Output of a DFT surrogate for known or invented materials:

ML-r2SCAN run on NaZn2AlS4 (No. 121), (001) surface finished: surface formation energy = 0.57 J/m²
ML-r2SCAN run on Ni2IrPt3 (No. 65) finished: shear modulus G = 110 GPa
an ML model of a dielectric-dependent hybrid with spin–orbit coupling run on BiInO3/LaY0.5Sc0.5O3 (substrate: La0.5Y0.5Ga0.25Sc0.75O3(001)) (remark: this method failed a lab check) finished: barrier height for electrons going from BiInO3 to LaSc0.5Y0.5O3 = 2.24 eV
ML-HSEsol run on Zn5BeO4Br4 (No. 111) finished: estimated VBM–CBM gap = 3.67 eV
ML-r²SCAN+rVV10 run on glassy Te-Se-Ge-In (31 at.% Se, 11 at.% Ge and 4 at.% In, balance Te) (remark: a learned potential made the glass) finished: modulus of elasticity = 18.5 GPa
ML-r2SCAN run on In2Ga2Sb3As (Cmmm) finished: shear modulus G = 27.4 GPa
ML-r2SCAN run on Mg13Co (No. 12) finished: compression modulus = 41.8 GPa
ML-r²SCAN+rVV10 run on Sr3Cu2O4Br2 (No. 139) finished: formation energy from the elements = -2.16 eV atom⁻¹
ML-r2SCAN run on MgPdAl (No. 74), (011) surface finished: surface formation energy = 1.38 J/m²
ML-r2SCAN run on La2MgZn15Cu9 (No. 3) finished: shear modulus G = 41.6 GPa
ML-r2SCAN run on MoSn2B4 (No. 71), (121) surface finished: E_vac − EF = 4.45 eV
ML-r2SCAN run on Ta3Rh on amorphous HfO2 (remark: a learned potential made the glass) finished: unrelaxed work of separation = 3.20 J/m²
ML-HSE06 run on K3YV2TeO7 (No. 8) finished: estimated VBM–CBM gap = 2.65 eV
ML-r²SCAN+U and HSE06 run on Rb2GeO3 (No. 14) finished: static dielectric constant = 7.7
ML-r²SCAN+rVV10 run on monolayer HfSe2 on Ni(110) finished: unrelaxed work of separation W_sep = 1.41 J/m²
ML-r²SCAN+rVV10 run on I41md NbAs(101) on P42/mnm GeO2(110) (remark: this method failed a lab check) finished: interface separation energy = 1.49 J/m²